ML estimates for materials that may not exist (not calculations):

We ran ML-DFT (r2SCAN) on a dilute Ni impurity in Mn (No. 217) and found that its heat of solution from its element is -0.53 eV. When cubic Fe₄N(110) deposited on tetragonal InPS₄(100) is calculated with ML-r2SCAN+rVV10 with HSE06 band edges (remark: this method failed a lab check), the electron barrier is 1.84 eV. We ran ML-r2SCAN+rVV10 on AlS₆W₂(0001) surface (No. 162) and found that its work function is 5.86 eV. We ran ML-DFT (r2SCAN) on a dilute Al impurity in Zr (No. 191) and found that its heat of solution from its element is -0.75 eV. We ran ML-DFT (r2SCAN) on amorphous Ge41Al41P18 oxide (remark: a learned potential made the glass) and found that its static dielectric constant is 6.28. When Sn on the Bi site in Ba₂BiInSe₅ (No. 36) is calculated with ML-r2SCAN+rVV10 with HSE06 band edges (remark: further charges may be stable), the transition level above valence band (+1/0) is 0.93 eV. When Na(110) on a Li₂CO₃(001) substrate is calculated with ML-r2SCAN+rVV10 with HSE06 band edges, the electron barrier is 1.70 eV. When HfO₆Ti₂ (No. 10) is calculated with ML-DFT (r2SCAN) (remark: without LO-TO splitting), the highest zone-center phonon is 817 cm-1. When BaRhSn₅ (No. 123) is calculated with ML-DFT (r2SCAN), the resistivity at 300 K is 34.6 μΩ cm. We ran ML-hybrid DFT (HSE06) on As₂NaS₆Tb(-112) surface (No. 2) (from the bulk band edges) (remark: 4f levels left out) and found that its ionization potential is 6.52 eV. When Pnma CaZrO3(100) on P-43m Cu3TaS4(100) is calculated with ML-r2SCAN+rVV10 (remark: this method failed a lab check), the work of separation is 0.91 J/m². When Cs10Ba5Th5Te8S12 (P-1) is calculated with ML-r2SCAN+rVV10, the bulk modulus is 28.3 GPa. We ran ML-r2SCAN with HSE06's shift on amorphous La39Si32B19Al10 oxide (remark: a learned potential made the glass; this method failed a lab check) and found that its predicted Tauc gap is 6.34 eV. When glassy Al₂₄.₃B₁₀.₆Ge₄.₃O₆₀.₉ is calculated with ML-DFT (r2SCAN) (remark: a learned potential made the glass), the static dielectric constant is 7.24. When glassy B₂₃.₂Sr₇.₇Ca₇.₃Al₄.₇O₅₇ is calculated with ML-DFT (r2SCAN) (remark: a learned potential made the glass), the static dielectric constant is 7.9. We ran ML-r2SCANh on AlNaTe₂ (No. 122) and found that its electronic permittivity is 5.02. We ran ML-r2SCAN+rVV10 on amorphous Fe44Bi21Ta18Nb17 oxide (remark: a learned potential made the glass) and found that its density is 6.55 g/cm³. When Ca6LaSb3S3 (R3) is calculated with ML-r2SCAN and r2SCAN+rVV10, the static dielectric constant is 17.4. We ran ML-DFT (r2SCAN) on AuB₄Sm (No. 55) and found that its formation energy is -0.42 eV/atom. We ran ML-r2SCAN+rVV10 on monoclinic SrAl₄O₇(100) covered by tetragonal TeO₂(100) (remark: this method failed a lab check) and found that its work of separation is 1.05 J/m². We ran ML-r2SCAN+rVV10 on glassy Al₂₇.₅Ca₈.₃Ga₅.₈O₅₈.₃ (remark: a learned potential made the glass) and found that its formation energy is -3.07 eV/atom. When C₂₀H₂₂F₆O₂Sb (No. 2) is calculated with ML-r2SCAN+rVV10, the hole mass is 10.9 m_e. When a neutral O vacancy in GeLi₄O₁₂Te₃ (No. 1) (O-rich) is calculated with ML-r2SCAN+U, the formation energy is 1.75 eV. When the (101) surface of BiSbF8 (Pnma) is calculated with ML-r2SCAN+rVV10, the ionization potential is 9.64 eV.